{"formula": "Co14Ni", "sg": "P42/mnm", "xc": "ML-DFT (r2SCAN)", "spectral width of the indefinite-permittivity range [eV]": 0.000}
{"formula": "Cu2SiTe4", "sg": "No. 121", "xc": "ML-r2SCAN+rVV10", "spectral width of the indefinite-permittivity range [eV]": 0.000}
{"formula": "Ca6MnV10Ag3Sn3", "sg": "No. 25", "xc": "ML-DFT (r2SCAN)", "spectral width of the indefinite-permittivity range [eV]": 0.000}
{"formula": "BaLa7Sc8Mo16", "sg": "P4mm", "xc": "ML-DFT (r2SCAN)", "spectral width of the indefinite-permittivity range [eV]": 0.000}
{"formula": "Cu5MgAl2", "sg": "Pbam", "xc": "ML-DFT (r2SCAN)", "spectral width of the indefinite-permittivity range [eV]": 0.000}
{"formula": "Ni2Ge", "sg": "Cmcm", "xc": "ML-DFT (r2SCAN)", "spectral width of the indefinite-permittivity range [eV]": 0.000}
{"formula": "Zr2W4Mo3", "sg": "No. 47", "xc": "ML-DFT (r2SCAN)", "spectral width of the indefinite-permittivity range [eV]": 0.000}
{"formula": "Y3RuAl3Ge2", "sg": "No. 189", "xc": "ML-DFT (r2SCAN)", "spectral width of the indefinite-permittivity range [eV]": 0.000}
{"formula": "YNiIn5", "sg": "No. 123", "xc": "ML-DFT (r2SCAN)", "spectral width of the indefinite-permittivity range [eV]": 0.000}
{"formula": "Ca2Al4Sn3Bi", "sg": "No. 115", "xc": "ML-DFT (r2SCAN)", "spectral width of the indefinite-permittivity range [eV]": 0.433}
{"formula": "In2Pd3Al5", "sg": "Ibam", "xc": "ML-DFT (r2SCAN)", "spectral width of the indefinite-permittivity range [eV]": 0.000}
{"formula": "Pr3Ga4Si6", "sg": "No. 164", "xc": "ML-DFT (r2SCAN)", "spectral width of the indefinite-permittivity range [eV]": 0.000}
{"formula": "Sc4Pt2Al", "sg": "No. 166", "xc": "ML-DFT (r2SCAN)", "spectral width of the indefinite-permittivity range [eV]": 0.000}
{"formula": "La2Pd5Al3", "sg": "No. 72", "xc": "ML-DFT (r2SCAN)", "spectral width of the indefinite-permittivity range [eV]": 0.000}
{"formula": "Ta4SbRu7C2", "sg": "No. 7", "xc": "ML-DFT (r2SCAN)", "spectral width of the indefinite-permittivity range [eV]": 0.000}
{"formula": "Rh4Pt", "sg": "No. 71", "xc": "ML-DFT (r2SCAN)", "spectral width of the indefinite-permittivity range [eV]": 0.000}
{"formula": "HgOsO3", "sg": "No. 194", "xc": "ML-DFT (r2SCAN)", "spectral width of the indefinite-permittivity range [eV]": 0.072}
{"formula": "Pd6Cu5S", "sg": "Immm", "xc": "ML-DFT (r2SCAN)", "spectral width of the indefinite-permittivity range [eV]": 0.000}
{"formula": "La4RuAg3", "sg": "No. 25", "xc": "ML-DFT (r2SCAN)", "spectral width of the indefinite-permittivity range [eV]": 0.000}
{"formula": "Mg6ZrTa3Ni2", "sg": "P63mc", "xc": "ML-DFT (r2SCAN)", "spectral width of the indefinite-permittivity range [eV]": 0.000}
{"formula": "MgIr5Mo4", "sg": "P4/mmm", "xc": "ML-DFT (r2SCAN)", "spectral width of the indefinite-permittivity range [eV]": 0.000}
{"formula": "Sr3ZnAu6", "sg": "No. 157", "xc": "ML-DFT (r2SCAN)", "spectral width of the indefinite-permittivity range [eV]": 0.000}
{"formula": "La2ScPt3Ga4", "sg": "No. 115", "xc": "ML-DFT (r2SCAN)", "spectral width of the indefinite-permittivity range [eV]": 0.000}
{"formula": "Y2Cu2Tl", "sg": "No. 65", "xc": "ML-DFT (r2SCAN)", "spectral width of the indefinite-permittivity range [eV]": 0.000}